Estimates, from a fitted model

compound | ML-estimated band gap [eV]
Gd1.3Sc0.7Se3: 1.11
KTaAg2S4: 2.43
Hg3PSe4Cl: 2.29
Ca2PBr: 2.61
Al2CrFeO6: 2.12
CrTa0.98P0.02O4: 2.89
Y3Ni0.15Cu0.35SiS7: 2.17
Sn3As4Se14: 1.40
Fm-3m La0.61Y0.39H3: 2.17
CsZnAsO4: 5.03
NaB: 1.79
CsEuZrS4: 1.55
Sr2SnTe2Se2: 1.11
MoSe1.7Te0.3: 1.45
PtNaS2: 1.24
KTi5BO12: 3.21
Ba0.1Pb0.9O2: 1.75
CsKTe: 3.11
KYSiTe4: 1.56
BiPYO4Cl: 3.37
Sr3GeS5: 3.11
KRe0.01Tc0.99O4: 3.54
Bi0.24Y0.72FeO3: 1.88
Cu3NbS2.63Se1.37: 2.31